- PdZrTe3 (space group P2_1/m): ML-DFT (PBEsol) bulk elastic modulus 38.5 GPa
- FeCdSe2 (space group C2/c): ML-DD-RSH-CAM with spin-orbit coupling estimated band gap 1.84 eV
- CuNiHfS4 (space group Imma): ML-DFT (r2SCAN) ΔEf -0.98 eV/atom
- Pd, dilute As impurity: ML-DFT (r2SCAN) ΔH_sol (elemental solute reference) -0.95 eV
- Cu3Al2 (space group P-3m1): ML-DFT (r2SCAN) bulk elastic modulus 134 GPa
- C15H17NO2 (space group P-1), neutral V_O center, O-rich limit: ML-DFT (r2SCAN) ΔEf 2.83 eV
- C30H38S12 (space group P-1), As_S center: ML-hybrid DFT (HSE06) (remark: further charges may be stable) transition level ε(0/-) measured from the VBM 1.71 eV
- Fr3Ag2F7 (space group I4/mmm): ML-hybrid DFT (HSE06) estimated band gap 0.00 eV
- Zr (space group P6/mmm), dilute As impurity: ML-DFT (r2SCAN) ΔH_sol (elemental solute reference) -1.54 eV
- amorphous Si0.47In0.27Al0.26O1.735: ML-r2SCAN with HSE06's shift (remark: a learned potential made the glass; this method failed a lab check) estimated optical gap E_opt from Tauc extrapolation 4.22 eV
- Rh2Si2Se (space group I-4): ML-r2SCAN+rVV10 elastic shear modulus 62 GPa
- Cd4MgS5 (space group I-4), T/K = 300: ML-DFT (r2SCAN) kL (no isotope scattering) 7.6 W/(m K)
- AgCu2InO2(SeO4)2 (space group P1): ML-DFT (r2SCAN) effective mass of electrons 8.5 m_0
- CaCu5-type ThIr5 (11-21)/hexagonal WSe2 (0001) interface: ML-r2SCAN+rVV10 (remark: this method failed a lab check) interfacial work of separation 1.18 J/m²
- GaPd2Si2 (space group Pnna): ML-DFT (r2SCAN) estimated band gap 0.00 eV
- Ba3NiIrO6 (space group R-3c): ML-hybrid DFT (HSE06) high-frequency relative permittivity 4.72
- crystalline Cr3Hf on an amorphous Al2O3 substrate, with 2 interfacial O atoms per nm²: ML-DFT (r2SCAN) (remark: a learned potential made the glass; this method failed a lab check) metal gate effective work function 3.66 eV
- Te2SeO7 (space group Pmn21), I on Te's site: ML-hybrid DFT (HSE06) (remark: further charges may be stable) transition level ε(+/0) measured from the VBM 1.31 eV
- C28H26N4NiS4 (space group P-1): ML-hybrid DFT (HSE06) estimated band gap 2.78 eV
- SnPTe3 (space group P-1): ML-r2SCAN+rVV10 mh* 0.57 m_0
- crystalline Ag3Ti on an amorphous HfSiO4 substrate: ML-DFT (r2SCAN) (remark: a learned potential made the glass; this method failed a lab check) metal gate effective work function 4.17 eV
- (100) Zn3AgBi surface (space group I-43m): ML-r2SCAN+rVV10 WF 4.29 eV
- (102) Li2Cu2ZrSe4 surface (space group I-42m): ML-r2SCAN+rVV10 surface formation energy 0.52 J/m²
- (110) GdNi2O4 surface (space group C2/c), from the bulk band edges: ML-hybrid DFT (HSE06) ionization energy 5.47 eV